Estimates, from a fitted model

# ML-estimated band gap [electron volts]; ML-estimated thermal conductivity [W/(m K)]; ML-estimated modulus of compression [gigapascals]; ML-estimated shear modulus [GPa]; ML-estimated heat of formation [eV/atom]
Ca3Cr0.98Ba0.02O6 | 1.93, 3.17, 80, 33, -2.80
RbNiI3 | 1.48, 0.67, 15.7, 7.0, -0.86
Ba0.75Ca0.25AgSb | 0.66, 1.38, 43.7, 28, -0.77
Ag0.05Cu1.95EuSe4Sn | 1.56, 1.08, 45.3, 20, -0.85
I4/mmm Nd0.4Sr1.6NiO4 | 0.81, 1.76, 126, 59, -2.38
Ba4FeCu4I6O6 | 1.87, 1.06, 38.1, 16, -1.68
Cu6PSe5Cl | 1.71, 0.77, 64, 21, -0.29
Tl2Mo0.03W0.97O4 | 3.38, 0.94, 24.9, 10, -1.64
CaMgCr2O8 | 2.56, 4.20, 77, 35, -2.33
Nb2O4.7S0.3 | 2.77, 2.11, 141, 60, -2.75
P21/c ZnSb12(H5O12)2 | 3.33, 1.43, 32.1, 16, -1.28
P1.88As0.12O5 | 5.82, 4.27, 44.9, 36, -2.21
Cs2LiBiCl6 | 3.47, 0.393, 19.9, 10, -1.77
Hf0.2Ti0.8Se2 | 0.09, 2.64, 40.0, 24, -1.25
Al0.7Mn0.3N | 3.14, 17.2, 191, 110, -1.30
Hg3PO4Br | 2.99, 1.10, 58, 18, -1.30
Sb4Pb7O13 | 2.67, 1.49, 29.0, 16, -1.30
CaMg0.06Zn1.94Sb2 | 0.28, 2.19, 50, 20, -0.53
Mn2MoO7Te | 3.05, 1.38, 57, 26, -1.82
K2BaP2Te0.12S5.88 | 3.63, 0.84, 20.8, 10, -1.24
BiFeSO6 | 2.36, 2.76, 77, 37, -1.56
Li2CoSi3S8 | 2.58, 1.84, 34.5, 18, -0.97
InHgCl5 | 4.17, 0.62, 13.7, 6.7, -1.08
Ge0.09Na0.9Se0.91S0.1 | 1.84, 0.68, 22.7, 10, -0.97